ML estimates (not simulated directly).

crystal & space group & functional & static dielectric constant \\
\hline
Sr4CaF10 & I4/m & ML-r²SCAN+U and HSE06 & 6.9 \\
CoHgTe2 & I-42d & ML-HSEsol & 15.4 \\
As₂Ba₃Cu₂Rb₂S₁₀ & C2/m, No. 12 & ML-r²SCAN and r²SCAN+rVV10 & 10.9 \\
AcOSe & I4/mmm, No. 139 & ML-r2SCAN & 17.5 \\
Cs₃S₈Y₃Zr & R-3m, No. 166 & ML-r2SCAN & 13.2 \\
LaMnO₆V & P312, No. 149 & ML-r²SCAN+U and HSE06 & 37.4 \\
AgInGeSe4 & I-4 & ML-r²SCAN and r²SCAN+rVV10 & 10.4 \\
Ba5V5O14 & C2/m & ML-r²SCAN+U, with HSE06's ε∞ & 20.8 \\
Ag₂LaS₇SnU & P2, No. 3 & ML-r2SCAN & 18.6 \\
BiO₈SbY₂ & Cmmm, No. 65 & ML-PBE0 & 14.3 \\
As₃LiO₈ & P2₁/c, No. 14 & ML-r²SCANh & 13.1 \\
K2H3ReO6 & C2/m & ML-HSE06 & 7.3 \\